NbLaC2 (Pnma) was studied in ML-r2SCAN, where its interband ε2 (2 eV) equals 14.1.